Rough figures, taken from calculations and perturbed at random

beta-Ga2O3 in C2/m, F_O-Li_Ga complex | approximate HSE06 | position of the +1/0 level above the VBM 0.93 eV
α-Al2O3, Cl on O's site next to a vacancy of O | approximate HSE06 (remark: the host may rearrange around Cl_O–v_O(-1); the host may rearrange around Cl_O–v_O(-2); a lower state of Cl_O–v_O(-2) may be missing) | thermodynamic -1/-2 level above the valence band 7.81 eV
zinc-blende GaAs, single B atom replacing Ga and a vacancy on the Ga sublattice side by side | approximate HSE06 (remark: B_Ga–v_Ga can rearrange into a lower defect) | -1/-2 level, VBM-referenced 1.19 eV
2H-AlN, single Ga atom replacing Al adjacent to the C_N substitutional defect | approximate HSE06 (remark: C_N–Ga_Al(+5) may not be converged) | ε(+5/+1) − E_V 0.12 eV
low quartz (SiO2), Sn occupying one Si site adjacent to F at an interstitial site | approximate HSE06 (remark: Sn_Si–F_i can rearrange into a lower defect) | thermodynamic charge transition level (0/-1) from the valence band 2.07 eV
baddeleyite-type HfO2, substitutional yttrium on the hafnium sublattice beside strontium at a hafnium site | approximate HSE06 (remark: the host may rearrange around Sr_Hf–Y_Hf(-1)) | -1/-3 level, VBM-referenced 1.34 eV
hexagonal La2O3, Hf_La-Sr_La complex | approximate HSE06 | ε(-1/-2) − E_V 5.3 eV
rhombohedral LaAlO3, Mg_Al-V_Al complex | approximate HSE06 (remark: the host may rearrange around Mg_Al–v_Al(0)) | ε(0/-2) referenced to the valence band edge 1.55 eV
HfZrO4 in Pc, C on O's site next to F on O's site, an ordered alloy | approximate HSE06 | -2/-3 thermodynamic level (from VBM) 5.39 eV
β-Si3N4, oxygen interstitial beside a silicon vacancy | approximate HSE06 (remark: v_Si–O_i(+2) can rearrange into a lower defect; v_Si–O_i can rearrange into a lower defect) | transition level above valence band (+3/+2) 0.46 eV
monoclinic ZrO2 in P21/c, O atom at an interstitial site beside interstitial H | approximate HSE06 | -1/-3 charge-state transition energy above the VBM 4.32 eV
wurtzite GaN, Fe substituting for Ga as a nearest neighbour of a single P atom replacing N | approximate HSE06 | +1/0 thermodynamic level (from VBM) 0.99 eV